A fitted model's guesses for real and hypothetical materials.

Calculations on V_Nb migration in In3Nb4Hf2C3 (C2/c, #15) (path: the easiest) with ML-r²SCAN on a learned potential's paths yield a migration barrier of 4.17 eV.
Calculations on V_O migration in Ti9Bi4O18 (Pmmm, #47) (path: the easiest) with ML-r²SCAN on a learned potential's paths yield a migration barrier of 0.97 eV.
Calculations on interstitial magnesium diffusion in BeMg2CaO4 (Cm, #8) (ion charge: 2, path: the easiest) with ML-r²SCAN on a learned potential's paths yield a migration barrier of 0.60 eV.
With ML-r²SCAN on a learned potential's paths, we obtain for interstitial strontium diffusion in Ta4SrO11 (P6_322, #182) (ion charge: 2, path: the easiest) a migration barrier of 2.05 eV.
Calculations on interstitial manganese diffusion in AlMnW8 (Cmmm, #65) (path: the easiest) with ML-r²SCAN on a learned potential's paths yield a migration barrier of 0.65 eV.
With ML-r²SCAN+U on a learned potential's paths, we obtain for Ba migration by the vacancy mechanism in Ba2V3O9 (P21) (charge: 2, path: the easiest) a migration barrier of 1.25 eV.
With ML-r²SCAN on a learned potential's paths, we obtain for V_Zn migration in Zn4Ti2Ir (I4/mmm, #139) (path: the easiest) a migration barrier of 0.52 eV.
With ML-r²SCAN on a learned potential's paths, we obtain for V_Ag migration in Ag3Ni (P4/mmm, #123) (path: the easiest) a migration barrier of 0.49 eV.
Calculations on In migration by the vacancy mechanism in In8SbP7 (F-43m) (charge: 3, path: the easiest) with ML-r²SCAN on a learned potential's paths yield a migration barrier of 1.69 eV.
With ML-r²SCAN on a learned potential's paths, we obtain for interstitial tin diffusion in MoSn11Sr4O16 (P1, #1) (ion charge: 2, path: the easiest) a migration barrier of 0.50 eV.
Calculations on V_Ba migration in Zr2MgBaSi6O18 (I-4, #82) (ion charge: 2, path: the easiest) with ML-HSE06 on a learned potential's paths yield a migration barrier of 2.27 eV.
With ML-r²SCAN on a learned potential's paths, we obtain for V_Ba migration in InBaSe2 (R-3m, #166) (path: the easiest) a migration barrier of 1.00 eV.